InGaSe3 (space group P21/m) was studied in ML-DFT (r2SCAN), where its bulk elastic modulus equals 25.5 GPa.
ReTi2La4O12 (space group R-3, #148) was studied in ML-r2SCAN+U, where its bulk elastic modulus equals 161 GPa.
AlIn2As3 (space group I-4m2, #119) was studied in ML-DFT (r2SCAN), where its bulk elastic modulus equals 63 GPa.
Within ML-r2SCAN+rVV10, Ba7Cs3C (space group P4/mbm, #127) is found to have a bulk elastic modulus of 8.4 GPa.
Cu2Rh3Ca (space group P6/mmm, #191) was studied in ML-DFT (r2SCAN), where its bulk elastic modulus equals 149 GPa.
Within ML-DFT (r2SCAN), Cu7Sb2Se (space group Pmm2) is found to have a bulk elastic modulus of 95 GPa.
VCsP2S7 (space group C2, #5) was studied in ML-DFT (r2SCAN), where its bulk elastic modulus equals 17.3 GPa.
Tl3O4 (space group P-1, #2) was studied in ML-r2SCAN+rVV10, where its bulk elastic modulus equals 85 GPa.
Sn3Cd2Cu13 (space group I-4m2, #119) was studied in ML-DFT (r2SCAN), where its bulk elastic modulus equals 122 GPa.
Ag2CuPt5 (space group I4/mmm, #139) was studied in ML-DFT (r2SCAN), where its bulk elastic modulus equals 206 GPa.
Within ML-r2SCAN+U, Zr8Al3GaFe4Ca12Si4O48 (space group C2, #5) is found to have a bulk elastic modulus of 137 GPa.
Within ML-r2SCAN+U, SrMnS2O8 (space group P321, #150) is found to have a bulk elastic modulus of 59 GPa.